Surrogate-model predictions

At the estimated r2SCAN+rVV10 level, IrAs3(110) [Im-3]/SiO2(10-11) [P3_221] shows a work per unit area to separate the interface into two free surfaces of 1.4 J m-2.
At the estimated r2SCAN+rVV10 level, I4/mmm TiGa3(101) on P-6m2 WC(11-20) shows a work per unit area to separate the interface into two free surfaces of 3.72 J m-2.
At the estimated r2SCAN+rVV10 level, Hf2Ge(101) [I4/mcm]/IrSi(101) [Pnma] shows a work per unit area to separate the interface into two free surfaces of 3.51 J m-2.
At the estimated r2SCAN+rVV10 level, P4/mmm MnPt(110) on P-3m1 CaMg2Bi2(10-11) (remark: this method failed a lab check: work of separation) shows a work per unit area to separate the interface into two free surfaces of 1.56 J m-2.
According to estimated r2SCAN+rVV10, HfN(100) [Fm-3m]/SiO2(001) [I-42d] (remark: this method failed a lab check: work of separation) has a work per unit area to separate the interface into two free surfaces of 2.14 J m-2.
At the estimated r2SCAN+rVV10 level, Pb2OClF(010) [Cmme]/InGaN2(100) [Pmc2_1] [wurtzite (11-20)] shows a work per unit area to separate the interface into two free surfaces of 0.82 J m-2.
At the estimated r2SCAN+rVV10 level, Co2MnSi(110) [Fm-3m]/Zr(10-11) [P6_3/mmc] shows a work per unit area to separate the interface into two free surfaces of 4.14 J m-2.
According to estimated r2SCAN+rVV10, TiSe(10-10) [P6_3/mmc]/MoSi2(001) [I4/mmm] has a work per unit area to separate the interface into two free surfaces of 1.4 J m-2.
At the estimated r2SCAN+rVV10 level, Nb(110) [Im-3m]/Pd7Se4(110) [P2_12_12] shows a work per unit area to separate the interface into two free surfaces of 3.84 J m-2.
At the estimated r2SCAN+rVV10 level, TiAl(101) [P4/mmm]/BaSe3(100) [P-42_1m] (remark: this method failed a lab check: work of separation) shows a work per unit area to separate the interface into two free surfaces of 2.52 J m-2.
According to estimated r2SCAN+rVV10, Mo3Ge(100) [Pm-3n]/V3Ge(100) [Pm-3n] has a work per unit area to separate the interface into two free surfaces of 4.93 J m-2.
According to estimated r2SCAN+rVV10, Os(0001) [P6_3/mmc]/KMgH3(110) [Pm-3m] (remark: this method failed a lab check: work of separation) has a work per unit area to separate the interface into two free surfaces of 1.72 J m-2.
At the estimated r2SCAN+rVV10 level, SrTl(110) [Pm-3m]/BaNb4O6(100) [P4/mmm] shows a work per unit area to separate the interface into two free surfaces of 1.84 J m-2.
At the estimated r2SCAN+rVV10 level, BeO(10-10) [P6_3mc]/BiSe2(10-1) [C2/m] shows a work per unit area to separate the interface into two free surfaces of 0.47 J m-2.
According to estimated r2SCAN+rVV10, AgCl(110) [Fm-3m]/Ge(111) [Fd-3m] has a work per unit area to separate the interface into two free surfaces of 1.14 J m-2.
At the estimated r2SCAN+rVV10 level, Fm-3m TiC(100) on Fm-3m CsH(110) (remark: this method failed a lab check: work of separation) shows a work per unit area to separate the interface into two free surfaces of 0.44 J m-2.
At the estimated r2SCAN+rVV10 level, I4/mmm K2MgH4(001) on Pmc21 InGaN2(100) [wurtzite (11-20)] shows a work per unit area to separate the interface into two free surfaces of 1.22 J m-2.
According to estimated r2SCAN+rVV10, BaMoO3(100) [Pm-3m]/MgI2(01-11) [P-3m1] (remark: this method failed a lab check: work of separation) has a work per unit area to separate the interface into two free surfaces of 0.91 J m-2.
At the estimated r2SCAN+rVV10 level, Im-3m K(110) on Pm-3m PrCd(110) shows a work per unit area to separate the interface into two free surfaces of 0.67 J m-2.
According to estimated r2SCAN+rVV10, MoO2(010) [P2_1/c]/LiZn(111) [Fd-3m] has a work per unit area to separate the interface into two free surfaces of 1.39 J m-2.
According to estimated r2SCAN+rVV10, P63/mmc Hf2S(0001) on I4/mmm Pt2Si(100) has a work per unit area to separate the interface into two free surfaces of 4.47 J m-2.
At the estimated r2SCAN+rVV10 level, Co2MnGa(110) [Fm-3m]/Sr2Nb2O7(010) [Cmc2_1] (remark: this method failed a lab check: work of separation) shows a work per unit area to separate the interface into two free surfaces of 1.27 J m-2.
At the estimated r2SCAN+rVV10 level, NbB2(10-11) [P6/mmm]/CaZn2As2(10-11) [P-3m1] (remark: this method failed a lab check: work of separation) shows a work per unit area to separate the interface into two free surfaces of 1.05 J m-2.
At the estimated r2SCAN+rVV10 level, Cr(111) [Im-3m]/CuAl(001) [C2/m] shows a work per unit area to separate the interface into two free surfaces of 3.28 J m-2.